# Neural-network predictions for known or invented materials (not simulated directly)

crystal	space group	functional	hole mass [m_e]
vanadinite (ClO$_{12}$Pb$_5$V$_3$)	-	ML-r²SCAN	2.01
Ca$_3$STe$_2$	P-3m1	ML-r²SCAN+rVV10	0.62
Bi$_2$MgO$_{10}$Sr$_2$Zr	P2$_1$	ML-r²SCAN	6.3
SnSiO$_3$·H$_2$O	R-3	ML-r²SCAN	1.73
Co$_3$IrK$_4$S$_8$	R-3m	ML-r²SCAN	2.59
Ga$_4$SeTe$_3$	Pmn2$_1$	ML-r²SCAN+rVV10	0.42
K2NaAlH6	Fm-3m	ML-r²SCAN	1.15
K$_2$O$_8$V$_2$Zr	P2$_1$	ML-r²SCAN	9.8
FO$_3$TaZn	C2/m	ML-r²SCAN	4.3
AlInO$_{16}$Sc$_3$Sn$_4$Tm$_3$	P-1	ML-r²SCAN+rVV10	1.61
Cl$_{18}$Np$_3$Sn$_2$V	Cm	ML-r²SCAN+rVV10	10.5
Al$_3$O$_{34}$Ta$_3$Ti$_5$Zr$_6$	P2$_1$	ML-r²SCAN	5.9
Ca7Mg7Zr2B12O36	R3	ML-r²SCAN	9.8
BaClLiO$_4$P	P2$_1$2$_1$2$_1$	ML-r²SCAN	11.5
C8H2O3Br2	P-1	ML-r²SCAN+rVV10	4.4
F$_3$ILa$_4$O$_4$	P4mm	ML-r²SCAN+rVV10	1.58